# Properties predicted by machine learning for materials that may not exist (not first-principles results)

Na2Pb(OH)6 in R-3
functional: ML-DFT (r2SCAN)
atomisation energy per atom: 3.6 eV atom⁻¹

Zr3Zn6Co2Sb6Au3 in P63mc
functional: ML-DFT (r2SCAN)
atomisation energy per atom: 3.3 eV atom⁻¹

LaMn2Al2N in P4/mmm
functional: ML-DFT (r2SCAN)
atomisation energy per atom: 4.4 eV atom⁻¹

BaCa6Si2Sb2 in I4/mmm
functional: ML-DFT (r2SCAN)
atomisation energy per atom: 3.4 eV atom⁻¹

Bi2ZnTe2S2 in R-3m
functional: ML-r2SCAN+rVV10
atomisation energy per atom: 2.9 eV atom⁻¹

Sc2C3O9 in P-1
functional: ML-DFT (r2SCAN)
atomisation energy per atom: 6.4 eV atom⁻¹

Al2VTe4 in Cmmm
functional: ML-r2SCAN+rVV10
atomisation energy per atom: 3.7 eV atom⁻¹

AuGaSi2Sb4 in I-4
functional: ML-DFT (r2SCAN)
atomisation energy per atom: 3.2 eV atom⁻¹

FrRb2SbCl6 in R3
functional: ML-r2SCAN+rVV10
atomisation energy per atom: 3.2 eV atom⁻¹

ordered GaAs0.8P0.2 in I-4
functional: ML-r2SCAN+rVV10
atomisation energy per atom: 3.5 eV atom⁻¹

RhMg7 in Fm-3m
functional: ML-DFT (r2SCAN)
atomisation energy per atom: 2.3 eV atom⁻¹

Ir3Pt2P2 in C2/c
functional: ML-r2SCAN+rVV10
atomisation energy per atom: 6.3 eV atom⁻¹

ZrNiVAu in Pmmm
functional: ML-DFT (r2SCAN)
atomisation energy per atom: 4.9 eV atom⁻¹

zirconium phosphate sulfate (Zr2(PO4)2(SO4)) in P21
functional: ML-DFT (r2SCAN)
atomisation energy per atom: 5.9 eV atom⁻¹

NbCu2 in Cmme
functional: ML-DFT (r2SCAN)
atomisation energy per atom: 4.7 eV atom⁻¹

Co2W2Ga3 in C2/m
functional: ML-DFT (r2SCAN)
atomisation energy per atom: 4.8 eV atom⁻¹

Nb9Rh26Pt9 in Cm
functional: ML-DFT (r2SCAN)
atomisation energy per atom: 6.2 eV atom⁻¹

ordered LaAl3.5In0.5 in P-4m2
functional: ML-DFT (r2SCAN)
atomisation energy per atom: 3.9 eV atom⁻¹

Ba12SrAg5 in Immm
functional: ML-DFT (r2SCAN)
atomisation energy per atom: 2.4 eV atom⁻¹

ZnGa2Se2O2 in P-421m
functional: ML-DFT (r2SCAN)
atomisation energy per atom: 3.8 eV atom⁻¹

Rb2Ca9Ni6Rh18P24 in P4mm
functional: ML-DFT (r2SCAN)
atomisation energy per atom: 4.8 eV atom⁻¹

Ni3PdS5 in Pmn21
functional: ML-r2SCAN+rVV10
atomisation energy per atom: 4.3 eV atom⁻¹

Cs2Rb3IO6 in I-4
functional: ML-DFT (r2SCAN)
atomisation energy per atom: 3.1 eV atom⁻¹

Rb2NaGaAg9Au11 in Pmma
functional: ML-DFT (r2SCAN)
atomisation energy per atom: 3.0 eV atom⁻¹